ML estimates (not first-principles results):

## amorphous Si61Ga20Se19
ML-r²SCAN with HSE06's shift results
remark: a learned potential made the glass; this method failed a lab check
estimated Tauc gap energy ET: 1.23 eV

## amorphous Si58Al24Y18 oxide
ML-r²SCAN with HSE06's shift results
remark: a learned potential made the glass; this method failed a lab check
estimated Tauc gap energy ET: 6.55 eV

## amorphous Sb26Se70Te4
ML-r²SCAN with HSE06's shift results
remark: a learned potential made the glass; this method failed a lab check
estimated Tauc gap energy ET: 1.11 eV

## glassy Al–Ta–As–Se (10 at.% Al, 7 at.% Ta, 16 at.% As and 67 at.% Se)
ML-r²SCAN with HSE06's shift results
remark: a learned potential made the glass; this method failed a lab check
estimated Tauc gap energy ET: 1.58 eV

## glassy Ga–As–Te (35 at.% Ga, 30 at.% As and 35 at.% Te)
ML-r²SCAN with HSE06's shift results
remark: a learned potential made the glass; this method failed a lab check
estimated Tauc gap energy ET: 0.92 eV

## glassy Al0.52Ta0.43Hf0.05Ox
ML-r²SCAN with HSE06's shift results
remark: a learned potential made the glass; this method failed a lab check
estimated Tauc gap energy ET: 4.91 eV

## glassy Al0.75Sr0.25Ox
ML-r²SCAN with HSE06's shift results
remark: a learned potential made the glass; this method failed a lab check
estimated Tauc gap energy ET: 5.35 eV

## glassy In–Sb–Te (14 at.% In, 16 at.% Sb and 70 at.% Te)
ML-r²SCAN with HSE06's shift results
remark: a learned potential made the glass; this method failed a lab check
estimated Tauc gap energy ET: 0.69 eV

## glassy Ge–Si–As–Sb (52 at.% Ge, 28 at.% Si, 14 at.% As and 6 at.% Sb)
ML-r²SCAN with HSE06's shift results
remark: a learned potential made the glass; this method failed a lab check
estimated Tauc gap energy ET: 0.69 eV

## glassy HfTaOx (Hf:Ta = 84:16)
ML-r²SCAN with HSE06's shift results
remark: a learned potential made the glass; this method failed a lab check
estimated Tauc gap energy ET: 5.04 eV

## glassy W0.52Ta0.48Ox
ML-r²SCAN with HSE06's shift results
remark: a learned potential made the glass; this method failed a lab check
estimated Tauc gap energy ET: 4.08 eV

## glassy Ge–As–S (4 at.% Ge, 5 at.% As and 91 at.% S)
ML-r²SCAN with HSE06's shift results
remark: a learned potential made the glass; this method failed a lab check
estimated Tauc gap energy ET: 2.44 eV

## glassy SiLaZrOx (Si:La:Zr = 76:18:6)
ML-r²SCAN with HSE06's shift results
remark: a learned potential made the glass; this method failed a lab check
estimated Tauc gap energy ET: 6.25 eV

## glassy AlSiTaOx (Al:Si:Ta = 80:17:3)
ML-r²SCAN with HSE06's shift results
remark: a learned potential made the glass; this method failed a lab check
estimated Tauc gap energy ET: 5.73 eV

## glassy Sn–Hf–Ge (22 at.% Sn, 15 at.% Hf and 63 at.% Ge)
ML-r²SCAN with HSE06's shift results
remark: a learned potential made the glass; this method failed a lab check
estimated Tauc gap energy ET: 0.81 eV

## amorphous Si73Sr24B3 oxide
ML-r²SCAN with HSE06's shift results
remark: a learned potential made the glass; this method failed a lab check
estimated Tauc gap energy ET: 6.49 eV

## glassy TiSiZrOx (Ti:Si:Zr = 59:30:11)
ML-r²SCAN with HSE06's shift results
remark: a learned potential made the glass; this method failed a lab check
estimated Tauc gap energy ET: 4.28 eV

## glassy Al-Ca-Si-O-N (cation ratio Al:Ca:Si = 55:25:20, N/(N+O) = 0.32)
ML-r²SCAN with HSE06's shift results
remark: a learned potential made the glass; this method failed a lab check
estimated Tauc gap energy ET: 4.79 eV

## glassy Zn–Sb–Te–S (32 at.% Zn, 10 at.% Sb, 18 at.% Te and 40 at.% S)
ML-r²SCAN with HSE06's shift results
remark: a learned potential made the glass; this method failed a lab check
estimated Tauc gap energy ET: 1.36 eV

## amorphous Zr64Hf26Al10 oxide
ML-r²SCAN with HSE06's shift results
remark: a learned potential made the glass; this method failed a lab check
estimated Tauc gap energy ET: 5.18 eV

## amorphous Zn oxynitride with 43% N
ML-r²SCAN with HSE06's shift results
remark: a learned potential made the glass; this method failed a lab check
estimated Tauc gap energy ET: 1.82 eV

## amorphous Y50La50 oxynitride with 22% N
ML-r²SCAN with HSE06's shift results
remark: a learned potential made the glass; this method failed a lab check
estimated Tauc gap energy ET: 3.14 eV

## glassy Si–Te–S (34 at.% Si, 51 at.% Te and 15 at.% S)
ML-r²SCAN with HSE06's shift results
remark: a learned potential made the glass; this method failed a lab check
estimated Tauc gap energy ET: 1.34 eV

## glassy Si-Ca-O-N (cation ratio Si:Ca = 68:32, N/(N+O) = 0.46)
ML-r²SCAN with HSE06's shift results
remark: a learned potential made the glass; this method failed a lab check
estimated Tauc gap energy ET: 5.10 eV

## glassy Zr0.71Ba0.18Al0.11Ox
ML-r²SCAN with HSE06's shift results
remark: a learned potential made the glass; this method failed a lab check
estimated Tauc gap energy ET: 5.26 eV

## glassy Si0.45Al0.28Ba0.27Ox
ML-r²SCAN with HSE06's shift results
remark: a learned potential made the glass; this method failed a lab check
estimated Tauc gap energy ET: 6.16 eV

## glassy In–As–Te (12 at.% In, 31 at.% As and 57 at.% Te)
ML-r²SCAN with HSE06's shift results
remark: a learned potential made the glass; this method failed a lab check
estimated Tauc gap energy ET: 0.75 eV

## glassy Si-Hf-O-N (cation ratio Si:Hf = 96:4, N/(N+O) = 0.44)
ML-r²SCAN with HSE06's shift results
remark: a learned potential made the glass; this method failed a lab check
estimated Tauc gap energy ET: 4.62 eV

## glassy Al–Sb–Se–S (20 at.% Al, 10 at.% Sb, 47 at.% Se and 23 at.% S)
ML-r²SCAN with HSE06's shift results
remark: a learned potential made the glass; this method failed a lab check
estimated Tauc gap energy ET: 1.60 eV

## glassy Si–S (49 at.% Si and 51 at.% S)
ML-r²SCAN with HSE06's shift results
remark: a learned potential made the glass; this method failed a lab check
estimated Tauc gap energy ET: 2.20 eV

## amorphous Ge43As23Se34
ML-r²SCAN with HSE06's shift results
remark: a learned potential made the glass; this method failed a lab check
estimated Tauc gap energy ET: 0.70 eV

## glassy Ge–Sb–Te–Se (16 at.% Ge, 19 at.% Sb, 29 at.% Te and 36 at.% Se)
ML-r²SCAN with HSE06's shift results
remark: a learned potential made the glass; this method failed a lab check
estimated Tauc gap energy ET: 1.02 eV